Machine-learning estimates, not calculations

Crystal	Space group	Case	Functional	Result
HfZrO4	Pc	B on Hf's site next to Be on Zr's site, an ordered alloy	ML-HSE06	binding energy for all-neutral constituents 1.41 eV
baddeleyite-type HfO₂	-	interstitial vanadium atom neighboring an interstitial F atom	estimated HSE06 hybrid DFT	E_bind (neutral pair from neutral constituents, positive means attraction) 3.3 eV
wurtzite AlN	-	nearest-neighbour configuration of substitutional S on the N site and As at a site normally held by N	surrogate HSE06	neutral complex dissociation energy 0.08 eV
monoclinic ZrO2	-	nearest-neighbour pair of C occupying one Zr site and the N_O substitutional defect	ML-predicted HSE06	neutral binding energy 1.25 eV
alpha-quartz SiO2	P3221	Ga on O's site next to Sr on Si's site	surrogate HSE06	binding energy (positive if they attract) (between neutral defects) 6.48 eV
wurtzite GaN	-	Cl_i-N_i complex	ML-predicted HSE06	neutral binding energy 1.7 eV
MgO	Fm-3m	In on Mg's site next to Sc on Mg's site	estimated HSE06	binding energy of the -1 complex 0.55 eV
beta-Si3N4	P63/m	nearest-neighbor pair of a Na_i interstitial and a vacant Si site	ML-HSE06	binding energy (positive if they attract) (v_Si(-1) + Na_i(+1) → v_Si–Na_i(0)) 2.18 eV
diamond cubic Si	Fd-3m	substitutional Te on the Si site and an extra Co atom between lattice sites on neighbouring sites	ML-predicted HSE06	binding energy (positive if they attract) (Fermi level at the conduction band's bottom) 0.45 eV
zinc-blende CdTe	F-43m	Cl on Te's site next to I on Te's site	ML-estimated HSE06	pair binding energy at total charge +2 -0.13 eV
SiGe, ordered as zinc blende (the real alloy is random)	-	B on Si's site next to C on Ge's site	ML-HSE06	binding energy with the Fermi level at the valence band's top -0.48 eV
zinc-blende GaAs	-	Al_Ga-V_Ga complex	ML-HSE06	binding energy associated with Al_Ga(0) + v_Ga(-2) → Al_Ga–v_Ga(-2) 0.07 eV
rutile GeO2	P42/mnm	Cu_i interstitial beside Y in place of one Ge atom	ML-HSE06	defect-pair binding energy for Y_Ge(-1) + Cu_i(+1) → Y_Ge–Cu_i(0) 0.72 eV
4H-SiC	-	V_C vacancy beside a Zn_Si substitution	surrogate HSE06	pair binding energy at total charge -2 1.42 eV
zinc-blende InP	-	substitutional Sr on the In site immediately neighbouring N occupying one P site	estimated HSE06	binding energy of the complex formed via N_P(0) + Sr_In(+1) → N_P–Sr_In(+1) 0.63 eV
diamond	-	complex of substitutional Ru on the C sublattice and interstitial Ni	ML-predicted HSE06	binding energy (positive if they attract) (Ru_C(+1) + Ni_i(0) → Ru_C–Ni_i(+1)) 2.19 eV
hexagonal La2O3	P-3m1	nearest-neighbor pair of titanium in place of one lanthanum atom and germanium on the lanthanum site	surrogate HSE06	binding energy (positive if they attract) (Ge_La(-3) + Ti_La(0) → Ge_La–Ti_La(-3)) 0.44 eV
2H-WSe2	-	hafnium replacing a tungsten atom paired with manganese on the tungsten site	estimated HSE06	binding energy (positive if they attract) (Hf_W(-2) + Mn_W(+1) → Hf_W–Mn_W(-1)) 0.86 eV
crystalline InGaZnO4, with Ga and Zn ordered in rows	-	one Y atom in place of a host In atom and an empty In lattice site side by side	ML-estimated HSE06	complex binding energy with E_F at the conduction band's bottom 0.16 eV
bulk hexagonal BN	-	C-on-B substitution and one Ge atom in place of a host B atom side by side	estimated HSE06	binding energy for C_B(0) + Ge_B(-1) → C_B–Ge_B(-1) 0.44 eV
cubic Y2O3	-	single O vacancy directly beside one Se atom in place of a host O atom	estimated HSE06	binding energy of the complex formed via Se_O(0) + v_O(-1) → Se_O–v_O(-1) 0.56 eV
diamond-cubic Ge	Fd-3m	N on Ge's site next to interstitial Fe	ML-predicted HSE06	binding energy evaluated at the conduction band's bottom 1.13 eV
ZrSiO4	I41/amd	Na on Si's site next to W on Zr's site	ML-estimated HSE06	E_B (neutral) 5.33 eV
rutile SnO2	P42/mnm	complex of Cl substituting for O and Li substituting for Sn	estimated HSE06	binding energy at E_F = the conduction band's bottom 2.45 eV